Crystal  Symmetry  Case  Method  Remark  Result
aluminum nitride (000-1)–V3Ir interface  -  -  ML-r²SCAN with HSE06 band edges  this method failed a lab check  electron barrier 2.38 eV
InGaAs2(001)–TaNi2 interface  -  -  ML-r2SCAN  -  interface energy 0.97 J/m²
Gd4PtCd  F-43m  (100) surface  ML-r2SCAN  -  adsorption energy of Cl by r2SCAN -3.30 eV
Na2Si3SnTe8  P1, #1  -  ML-r²SCAN+rVV10  without LO-TO splitting  highest zone-center phonon frequency 423 cm⁻¹
a-HfO2 with an IrTi metal gate, interfacial oxygen 7 nm⁻²  -  -  ML-r2SCAN  a learned potential made the glass  unrelaxed work of separation 3.84 J/m²
La2NiO5  Pc  -  ML-r²SCAN+U  -  formation energy -2.69 eV per atom
amorphous La73Al27 oxide  -  -  ML-r²SCAN+rVV10  a learned potential made the glass  density 5.63 g/cm³
(11-2) Mo3MgS4 surface  P1, #1  -  ML-r²SCAN+rVV10  -  surface energy 0.83 J/m²
a-La0.7Al0.3O1.5/AlGaAs2 heterojunction  -  -  ML-r²SCAN with hybrid band edges  a learned potential made the glass; this method failed a lab check  electron barrier 1.50 eV
cubic Mo3Ge(110)/GaInAs2(100) (P-4m2) [zincblende (110)] interface  -  -  ML-r²SCAN+rVV10 with HSE06 band edges  this method failed a lab check  electron barrier 0.07 eV
hafnium diselenide monolayer on a 1T-TaSe2 electrode  -  -  ML-r²SCAN+rVV10  -  unrelaxed work of separation 0.26 J/m²
BaNbF7  Pa-3  Ti on Nb's site  ML-HSE06  further charges may be stable  transition level above valence band (0/-1) 2.06 eV
magnesium telluride/CdxMg1−xTe (x = 0.4375) heterojunction grown on Cd0.8125Mg0.1875Te(001)  -  -  ML-HSE06+SOC  this method failed a lab check  electron barrier from the first layer into the second -0.50 eV
C14H16INO4  P21  -  ML-r²SCAN+rVV10  -  mean electron effective mass 8.3 electron masses
Mg2Cr3In3SnF18  P3m1  -  ML-r²SCAN+U  -  bulk modulus 41.2 GPa
MoSSe monolayer (Se side down) on a tantalum carbide (100) electrode  -  -  ML-r²SCAN+rVV10  -  unrelaxed work of separation 0.64 J/m²
a-Al0.6Mg0.4O1.3/indium phosphide heterojunction  -  -  ML-r²SCAN with hybrid band edges  a learned potential made the glass; this method failed a lab check  electron barrier 2.60 eV
Zn2AuBaP  I4mm, #107  -  ML-r2SCAN  -  plasma frequency 4.02 eV
C18H20N6O6  P-1, #2  -  ML-G0W0 with spin-orbit coupling  -  predicted band gap 4.64 eV
N53La47 glass (3.486 g/cm3)  -  -  ML-r²SCAN+rVV10  a learned potential made the glass  Young's modulus 186 GPa
a-Ta0.9Sc0.1O2.4/molybdenum diselenide monolayer heterojunction  -  -  ML-r²SCAN with hybrid band edges  a learned potential made the glass; this method failed a lab check  electron barrier 0.76 eV
Ni14Cr3ZnNb6  P4/mmm, #123  -  ML-r2SCAN  -  plasma frequency 2.43 eV
SrS  Fm-3m, #225  substitutional hydrogen impurity at the sulfur site (H_S)  ML-r²SCAN+rVV10 with HSE06 band edges  further charges may be stable  transition level above valence band (+1/0) 2.64 eV
ZnCoF4  P21/c  -  ML-r²SCAN+U  -  shear modulus 38.1 GPa